# Output of a DFT surrogate for possibly hypothetical materials (not first-principles results)

[ML-HSE06 hybrid DFT] UCa2K3Te6 (C2/m, #12) (remark: without LO-TO splitting): highest-frequency Γ mode without LO–TO splitting = 192 cm^-1